Estimates, from a fitted model

# ML-estimated atomic volume [Å³/atom]; ML-estimated CTE [ppm/°C]; ML-estimated Debye θ [K]
Ca4 Hf1 N4: 16.73 10.9 429
La1 Mo5 O17 Rb1: 14.91 13.0 307
P7 Pd4 Ta3 (Cmcm): 15.11 10.0 346
Cs1 Cu3 S3: 20.5 27.9 217
K1 O6 Sb2: 14.87 9.4 378
B2 Br2 C10 Mg2 O11: 16.32 14.0 319
As1 Cl2 H18 O2 P1 Zr6: 11.68 16.2 387
Al4 H5 O4 P5: 14.27 12.9 415
Fm-3m Ba2AlSbO6: 12.61 9.8 521
SmPSH2C2O9: 12.80 17.8 330
Ba2 F8 Zr1: 15.06 17.6 291
C2 Ca1 Cd1 O6: 11.68 13.0 442
Pnma CaHF: 13.08 19.1 519
Al1 H3 I2 O8 (P-1): 11.83 23.2 321
K2 Sb2 Se9 Sn1: 29.7 23.5 159
Er0.97Hf0.03Hg: 24.2 15.8 183
Ag3 Ge2 S7 Y1: 21.7 9.9 239
KTaGeS5: 24.4 18.6 223
F12 K2 O1 Ti3: 14.02 16.5 338
B2 C1 Lu1: 10.32 7.4 545
Cu3 H1 Li5 P4 Se16 (C2/c): 22.5 16.7 202
Br6 Mo1 Tl4: 32.5 30.5 103
Bi0.5Na0.5Ti0.69Zr0.31O3: 12.38 9.1 403
Co3 N24 Rb2: 15.51 27.5 253
Ca1 Cu3 S6 Sn2: 21.2 11.1 274
O2 Rb1 Tb1: 17.32 12.6 350
Ge1 Rb2 Si3 Te9: 34.6 23.1 145
Na10 Si6 Sn3: 26.3 29.5 264
Cl2 Cu4 Ge1 H8 O2: 11.64 20.8 278
Cl8 F1 Sc5: 22.1 22.5 287
La1 S6 Ta1 Te1: 24.0 14.7 221
Ba2In13Pd0.15Rh3.85: 23.4 15.7 211